| Crystal | Symmetry | Theory | T_vis of a 10 nm film [%] |
|---|---|---|---|
| cubic Sc12ZnIr4C7 | P-43m | ML-r²SCAN | 28 |
| rhombohedral Y8P3TeS4 | R-3m | ML-r²SCAN | 79 |
| tetragonal CoRh4Zn2Ge | P4/mmm | ML-r²SCAN | 19 |
| orthorhombic LaMg6Zn4Ag8Pd2 | Pmmm | ML-r²SCAN | 36 |
| orthorhombic RuMn3 | Immm | ML-r²SCAN | 16 |
| Ba2Mg4AsGe3 | P-4m2 | ML-r²SCAN | 35 |
| TcTe5Se5S | Immm | ML-r²SCAN | 19 |
| orthorhombic Ca2Mg3Au4 | Cmm2 | ML-r²SCAN | 35 |
| FeCuNiPdN | C2 | ML-r²SCAN | 24 |
| Al3Zn2Sn6Mo | R3m | ML-r²SCAN | 14 |
| Sc12V4Sn3Rh2 | P-3m1 | ML-r²SCAN | 27 |
| Cu7Ni24Te3Pd2Pt6 | C2/m | ML-r²SCAN | 23 |
| tetragonal Ti12Zn3Ga | P4/mmm | ML-r²SCAN | 24 |
| monoclinic Al2Cu10Ru3Au9 | P2/m | ML-r²SCAN | 22 |
| LaCoSi | P4/nmm | ML-r²SCAN | 30 |
| tetragonal ordered BaZn2In1.5Ga0.5 | P-4m2 | ML-r²SCAN | 27 |